Machine-learning estimates for real and hypothetical materials

orthorhombic InPO4(011)/grossite CaAl4O7(110) interface
functional: ML-r2SCAN+rVV10 with HSE06 band edges
VBO (film − the substrate): -0.36 eV

Cu2MgGeTe4 in No. 121, copper diffusing interstitially, ion charge: 1, path: the easiest
functional: ML-HSE06 on a learned potential's paths
diffusion barrier: 0.25 eV

P42/nmc HfO2(001) on P-3m1 BaMg2Bi2(0001)
functional: ML-r2SCAN+rVV10
remark: this method failed a lab check
work of separation: 0.81 J/m2

Re in No. 194, manganese dissolved at low concentration
functional: ML-r2SCAN
solution enthalpy referenced to the pure solute element: 0.22 eV

PbV4O12 in No. 5, (001) face, from the bulk band edges
functional: ML-HSE06
valence band maximum below the vacuum level: 9.61 eV

Sr2Cu3InGa4 in No. 115
functional: ML-r2SCAN
formation enthalpy: -0.35 eV atom⁻¹

Zn3ScN3 in No. 193
functional: ML-r2SCAN
electron effective mass m*: 0.211 m₀

C20H12Cd3P14As6 in No. 2, (001) face, from the bulk band edges
functional: ML-HSE06
valence band maximum below the vacuum level: 4.83 eV